## HClO₃ (space group P2₁/c)
ML-r2SCAN+rVV10 results
bulk modulus K: 14 GPa